Properties predicted by machine learning (not simulated directly).

Within ML-r²SCAN+rVV10 shifted to the HSE06 gap, Ba2SiGeSb2Te8 (space group P-1) is found to have a direct contribution to the absorption coefficient at 589 nm of 26.3 per μm.

C14H10O6U (space group C2/m) was studied in ML-r²SCAN+rVV10 shifted to the HSE06 gap, where its direct contribution to the absorption coefficient at 589 nm equals 0.0 per μm.

Within ML-r²SCAN+rVV10 shifted to the HSE06 gap, PaOSeAt (space group R3m) is found to have a direct contribution to the absorption coefficient at 589 nm of 18.3 per μm.

CsNaBaO<sub>2</sub> (space group C2/m) was studied in ML-r²SCAN+rVV10 shifted to the HSE06 gap, where its direct contribution to the absorption coefficient at 589 nm equals 0.0 per μm.

Ni<sub>3</sub>SiO<sub>5</sub> (space group R-3m) was studied in ML-r²SCAN+U shifted to the HSE06 gap, where its direct contribution to the absorption coefficient at 589 nm equals 0.0 per μm.

Within ML-r²SCAN shifted to the HSE06 gap, Rb7Al(CO3)2(HCO3)2F4 (space group P-1) is found to have a direct contribution to the absorption coefficient at 589 nm of 0.0 per μm.

Within ML-r²SCAN+rVV10 shifted to the HSE06 gap, TlSeCl (space group Pnma) is found to have a direct contribution to the absorption coefficient at 589 nm of 0.3 per μm.

Within ML-r²SCAN+rVV10 shifted to the HSE06 gap, Li2SrTiS4 (space group I-42m) is found to have a direct contribution to the absorption coefficient at 589 nm of 0.0 per μm.

Within ML-r²SCAN+rVV10 shifted to the HSE06 gap, K3AsBr6 (space group P2_1/c) is found to have a direct contribution to the absorption coefficient at 589 nm of 0.0 per μm.

Gd2ZnS4 (space group Pnma) was studied in ML-r²SCAN shifted to the HSE06 gap, where its direct contribution to the absorption coefficient at 589 nm equals 0.0 per μm.

Li2Ni3F8 (space group C2/m) was studied in ML-r²SCAN+U shifted to the HSE06 gap, where its direct contribution to the absorption coefficient at 589 nm equals 0.0 per μm.

Within ML-r²SCAN+U shifted to the HSE06 gap, MgP<sub>2</sub>O<sub>7</sub> (space group P-1) is found to have a direct contribution to the absorption coefficient at 589 nm of 0.0 per μm.

Within ML-r²SCAN+rVV10 shifted to the HSE06 gap, KAgThSe3 (space group Cmcm) is found to have a direct contribution to the absorption coefficient at 589 nm of 0.0 per μm.

Within ML-r²SCAN+U+rVV10 shifted to the HSE06 gap, Rb6Mn7Cl21 (space group C2/m) is found to have a direct contribution to the absorption coefficient at 589 nm of 0.4 per μm.

Within ML-r²SCAN shifted to the HSE06 gap, Er<sub>3</sub>(PO<sub>4</sub>)<sub>4</sub>(O<sub>2</sub>)<sub>2</sub> (space group P-1) is found to have a direct contribution to the absorption coefficient at 589 nm of 0.5 per μm.

Within ML-r²SCAN+U shifted to the HSE06 gap, MnVO(PO<sub>4</sub>) (space group P-1) is found to have a direct contribution to the absorption coefficient at 589 nm of 0.0 per μm.